Machine-learning estimates, not calculations

At the estimated r2SCAN+rVV10 level, the orthorhombic CaSnO₃(100)/orthorhombic LaGaO₃(100) interface shows a work of interfacial separation of 3.31 J m⁻².

At the estimated r2SCAN+rVV10 level, the face-centered cubic Au(111)/orthorhombic SrCO₃(101) interface (remark: this method failed a lab check: work of separation) shows a work of interfacial separation of 0.49 J m⁻².

At the estimated r2SCAN+rVV10 level, the hexagonal NbN(101̄1)/trigonal SrMg₂As₂(0001) interface (remark: this method failed a lab check: work of separation) shows a work of interfacial separation of 2.12 J m⁻².

According to estimated r2SCAN+rVV10, Fm-3m ThGe(100) on Im-3m V(111) has a work of interfacial separation of 2.86 J m⁻².

According to estimated r2SCAN+rVV10, the hexagonal Tb(0001)/face-centered cubic Al(111) interface has a work of interfacial separation of 2.59 J m⁻².

At the estimated r2SCAN+rVV10 level, the tetragonal BiOBr(001)/orthorhombic SrHfO₃(010) interface shows a work of interfacial separation of 0.56 J m⁻².

According to estimated r2SCAN+rVV10, the D0a Cu₃Al(100)/cubic LuRh₂(111) interface has a work of interfacial separation of 3.96 J m⁻².

At the estimated r2SCAN+rVV10 level, the cubic LaH₂(110)/cubic ThO₂(111) interface (remark: this method failed a lab check: work of separation) shows a work of interfacial separation of 0.78 J m⁻².